Estimates from a network trained on simulations for possibly hypothetical materials (not calculations):

CuTaN2 (space group R-3m); ML-r2SCAN meta-GGA; predicted electronic band gap 0.7 eV
Al21.6Ti10.1Zr3.7La1.9O62.8 glass; ML-r2SCAN+rVV10 (remark: a learned potential made the glass); elastic modulus (E) 139 GPa
Ni3InSnS2 (space group R-3m); ML-r2SCAN meta-GGA; predicted electronic band gap 0.0 eV
Fm-3m BaF2(110) on I-42d CuGaSe2(101); ML-r2SCAN+rVV10 with HSE06 band edges; barrier height for holes going from the film to the substrate -4.1 eV